Estimated by a model fitted to DFT

alpha-quartz SiO2 (space group P3221), interstitial Be next to interstitial O / ML-DFT-HSE06 (remark: shallow levels aren't counted) / transition level above valence band (-1/-2): 6.99 eV
4H-SiC (space group P63mc), N on Si's site next to Te on C's site / ML-DFT-HSE06 / binding energy (positive if they attract) (N_Si(0) + Te_C(0) → N_Si–Te_C(0)): 2.59 eV
monoclinic Ga<sub>2</sub>O<sub>3</sub>, (As<sub>O</sub>–F<sub>O</sub>) defect complex / ML-predicted DFT-HSE06 (remark: shallow levels aren't counted) / transition level above valence band (+1/0): 2.15 eV
AlN, (Sb<sub>Al</sub>–N<sub>i</sub>) defect complex / ML-estimated DFT-HSE06 / binding energy (positive if they attract) (Fermi level at the valence band's top): -2.29 eV
monoclinic HfO<sub>2</sub> (space group P2<sub>1</sub>/c), (In<sub>Hf</sub>–Co<sub>i</sub>) defect complex / estimated DFT-HSE06 / binding energy (positive if they attract) (In_Hf(-1) + Co_i(0) → In_Hf–Co_i(-1)): 0.29 eV
diamond cubic Si (space group Fd-3m), Pd on Si's site next to Pt on Si's site / ML-DFT-HSE06 (remark: shallow levels aren't counted) / transition level above valence band (+1/0): 0.27 eV
2H-WSe<sub>2</sub>, (Sr<sub>W</sub>–Be<sub>i</sub>) defect complex / ML-DFT-HSE06 (remark: shallow levels aren't counted) / transition level above valence band (+1/0): 0.06 eV
wurtzite GaN (space group P63mc), Al on Ga's site next to interstitial Co / ML-estimated DFT-HSE06 (remark: shallow levels aren't counted) / transition level above valence band (+3/+2): 0.08 eV